Estimates from a network trained on simulations (not simulated directly)

formula & space group & system & method & remark & E$_{form}$ at the VBM (q = 0) [eV] \\
\hline
rhombohedral silver chromium diselenide & R$\bar{3}$m & nitrogen at the selenium position (N$_\text{Se}$), Δμ at the growth limit of lowest defect ΔH$_{f}$ & ML-r²SCAN with HSE06 band edges & further charges may be stable & 3.15 \\
orthorhombic SnCdAg$_{2}$Se$_{2}$S$_{2}$ & Fmm2 & strontium at the silver position (Sr$_\text{Ag}$), Δμ at the growth limit of lowest defect ΔH$_{f}$ & ML-r²SCAN+rVV10 with HSE06 band edges & further charges may be stable & 1.63 \\
orthorhombic ordered Hg$_{0.5}$Cd$_{0.5}$S & Pmn2$_{1}$ & samarium at the mercury position (Sm$_\text{Hg}$), Δμ at the growth limit of lowest defect ΔH$_{f}$ & ML-r²SCAN+rVV10 with HSE06 band edges & further charges may be stable & 1.21 \\
orthorhombic SnSr$_{2}$S$_{4}$ & Ama2 & hydrogen at an interstitial site (H$_\text{i}$), Δμ at the growth limit of lowest defect ΔH$_{f}$ & ML-r²SCAN+rVV10 with HSE06 band edges & further charges may be stable & 2.20 \\
monoclinic zinc metasilicate & C2/c & lithium at the zinc position (Li$_\text{Zn}$), Δμ at the growth limit of lowest defect ΔH$_{f}$ & ML-r²SCAN with HSE06 band edges & further charges may be stable & 1.80 \\
monoclinic Al$_{2}$Cu$_{2}$Te$_{3}$S & C2 & magnesium at the aluminum position (Mg$_\text{Al}$), Δμ at the growth limit of lowest defect ΔH$_{f}$ & ML-r²SCAN+rVV10 with HSE06 band edges & further charges may be stable & 1.25 \\
monoclinic aluminum tantalate & P2/c & tungsten at the tantalum position (W$_\text{Ta}$), Δμ at the growth limit of lowest defect ΔH$_{f}$ & ML-r²SCAN with HSE06 band edges & further charges may be stable & 0.72 \\
monoclinic Ga$_{2}$Cu$_{2}$Se$_{3}$S & C2 & silicon at the gallium position (Si$_\text{Ga}$), Δμ at the growth limit of lowest defect ΔH$_{f}$ & ML-r²SCAN with HSE06 band edges & further charges may be stable & 1.46 \\